Estimates, from a fitted model

For each compound: ML-estimated bulk modulus B [GPa]; ML-estimated shear modulus [GPa]; ML-estimated melting point [K]; ML-estimated room-temperature thermal conductivity [W/(m K)]; ML-estimated formation enthalpy [eV/atom]
NiS1.88Se0.12: 89 55 1196 4.4 -0.42
Na4La2Mo4SeO19: 55 26.0 1185 1.5 -2.32
Sc0.51Zr0.3F3.49: 47.1 31.3 958 3.5 -3.72
NaTlCr4S8: 72 31.8 1448 2.1 -0.90
Cs9Cu3Bi2Cl21: 15.4 7.0 730 0.43 -1.66
Na2ReFeO6: 131 61 1284 3.1 -1.87
cubic Ni2Mo3C0.77N0.23 (P4_132, cubic): 326 129 1824 9 -0.15
B2Ir: 311 116 1765 39 -0.17
CuV4S8: 101 37.5 1380 2.1 -0.95
KZnCuBr5: 13.5 6.1 647 0.9 -1.13
Be2Ge: 101 96 1567 42 -0.09
Ga2TeS6: 25.9 15.2 886 1.8 -0.50
GaBMo: 223 131 1813 27 -0.36
NiSnO2: 55 33.1 1398 6.2 -1.34
Si3PbO7: 65 42.5 1363 2.3 -2.76
tetragonal Ti5PC2 (I4/mcm, tetragonal): 179 117 2552 18 -1.01
GaGe2Sb3: 51 29.5 693 9 -0.08
TbMn3NbO10: 155 80 1709 2.4 -2.50
tetragonal O4RhCa2 (I4_1/acd, tetragonal): 146 51 1812 3.4 -2.34
Co2Pt: 221 89 1757 80 -0.10
LaLuCd3P4: 65 35.8 1531 2.0 -0.83
Mo3Sb6.57Te0.43: 112 62 1473 4.2 -0.11
GaI: 19.9 11.1 586 1.1 -0.43
NiH2SeO5: 54 29.8 843 3.1 -1.04
CuMgS2: 70 21.8 1308 3.5 -0.92
Re3Sb: 238 96 2187 16 0.21
CeAg2P2: 79 37.2 1439 2.1 -0.68
H6Cd2Fe: 59 30.4 737 1.8 0.04
Be3O9Pr4: 154 74 1863 2.8 -3.49
ZnCoNi: 152 61 1258 42 -0.15
FeRuF6: 20.3 25.4 897 3.0 -2.18
BeH8WO8: 22.4 12.9 512 1.4 -1.46